Estimates for ideal, clean interfaces

* K(110) on top of ZnAl₂O₄(001): ML-predicted r2SCAN+rVV10 (remark: this method failed a lab check: a work of adhesion's change between two substrates) W_sep 0.87 J/m2
* TiAl(101) on top of V-terminated V₃Si(001): ML-predicted r2SCAN+rVV10 (remark: this method has passed no lab check, and failed one on pairs that react) W_sep 3.82 J/m2
* Pd(100) [Fm-3m]/SrSe(100) [Fm-3m] interface: ML-predicted r2SCAN+rVV10 (remark: this method failed a lab check: work of separation) W_sep 1.52 J/m2
* AlB₂(0001) [P6/mmm]/TaN(10-11) [P-62m] interface: ML-predicted r2SCAN+rVV10 W_sep 2.88 J/m2
* Sc₂C(0001) [P-3m1]/BaI₂(001) [Pnma] interface: ML-predicted r2SCAN+rVV10 (remark: this method failed a lab check: work of separation) W_sep 0.8 J/m2
* MoO₂(100) [P2₁/c]/Tm₂O₂S(01-11) [P-3m1] interface: ML-predicted r2SCAN+rVV10 (remark: this method failed a lab check: work of separation) W_sep 1.5 J/m2
* IrO₂(110) [P4₂/mnm]/YMg(110) [Pm-3m] interface: ML-predicted r2SCAN+rVV10 W_sep 5.35 J/m2
* Mg(10-10) [P6₃/mmc]/BiAlO₃(11-20) [R3c] interface: ML-predicted r2SCAN+rVV10 (remark: this method failed a lab check: work of separation) W_sep 2.62 J/m2
* TaNi₃(100) [Pmmn]/AgAuF₄(101) [I4/mcm] interface: ML-predicted r2SCAN+rVV10 (remark: this method failed a lab check: work of separation) W_sep 2.72 J/m2
* Zr₃Si(100) [P4₂/n]/IrO₂(101) [P4₂/mnm] interface: ML-predicted r2SCAN+rVV10 W_sep 5.6 J/m2
* Sc₂Si₂O₇(010) [C2/m]/Na₄OI₂(001) [I4/mmm] interface: ML-predicted r2SCAN+rVV10 W_sep 0.45 J/m2
* TiAl₃(112) [I4/mmm]/CuAlO₂(11-20) [P6₃/mmc] interface: ML-predicted r2SCAN+rVV10 (remark: this method failed a lab check: work of separation) W_sep 1.41 J/m2
* R-3m Ca2PI(0001) on R-3 CaPtF6(11-20): ML-predicted r2SCAN+rVV10 W_sep 1.21 J/m2
* LaSF(001) [P4/nmm]/LaCuOS(102) [P4/nmm] interface: ML-predicted r2SCAN+rVV10 W_sep 1.01 J/m2
* Pt₂Ge(10-11) [P-62m]/Nb(100) [Im-3m] interface: ML-predicted r2SCAN+rVV10 W_sep 4.97 J/m2
* ZrSi(010) [Cmcm]/Er(0001) [P6₃/mmc] interface: ML-predicted r2SCAN+rVV10 W_sep 2.97 J/m2
* LaRh(010) [Cmcm]/TbHg(100) [Pm-3m] interface: ML-predicted r2SCAN+rVV10 W_sep 2.03 J/m2
* PdS(001) [P4₂/m]/PtO₂(010) [Pnnm] interface: ML-predicted r2SCAN+rVV10 W_sep 1.21 J/m2
* Cu₂GeTe₃(010) [Imm2]/BaNbO₃(100) [Pm-3m] interface: ML-predicted r2SCAN+rVV10 W_sep 0.96 J/m2
* B₆As(10-11) [R-3m]/BaBiO₃(10-1) [C2/m] interface: ML-predicted r2SCAN+rVV10 W_sep 3.61 J/m2
* Fm-3m Pt(100) on F-43m GaAs(100): ML-predicted r2SCAN+rVV10 (remark: this method failed a lab check: work of separation) W_sep 3.73 J/m2
* Pm-3n Nb3Pt(111) on P21/m TaSe3(10-1): ML-predicted r2SCAN+rVV10 W_sep 2.45 J/m2
* Cd(10-10) [P6₃/mmc]/ErAs(100) [Fm-3m] interface: ML-predicted r2SCAN+rVV10 W_sep 1.05 J/m2
* AuSn(10-10) [P6₃/mmc]/Ag(100) [Fm-3m] interface: ML-predicted r2SCAN+rVV10 W_sep 1.59 J/m2
* Sn(101) [I4₁/amd]/RbTmS₂(0001) [R-3m] interface: ML-predicted r2SCAN+rVV10 (remark: this method failed a lab check: work of separation) W_sep 0.3 J/m2
* Fd-3m YNi2(110) on Ia-3 Lu2O3(110): ML-predicted r2SCAN+rVV10 (remark: this method failed a lab check: work of separation) W_sep 2.07 J/m2
* Ta₂Ni(110) [I4/mcm]/Ta(110) [Im-3m] interface: ML-predicted r2SCAN+rVV10 W_sep 5.1 J/m2
* Y₂SiO₅(10-1) [C2/c]/CuI(10-10) [P6₃mc] interface: ML-predicted r2SCAN+rVV10 W_sep 0.46 J/m2
* Pa-3 PdSb2(110) on I41/amd YSi2(101): ML-predicted r2SCAN+rVV10 W_sep 1.92 J/m2
* LaRhO₃(100) [Pnma]/ZnSe(110) [F-43m] interface: ML-predicted r2SCAN+rVV10 W_sep 1.45 J/m2
* Pd₅B₂(100) [C2/c]/Nb₂B₃(010) [Cmcm] interface: ML-predicted r2SCAN+rVV10 W_sep 4.08 J/m2
* SrAgP(10-14) [P6₃/mmc]/BaHCl(101) [P4/nmm] interface: ML-predicted r2SCAN+rVV10 W_sep 0.87 J/m2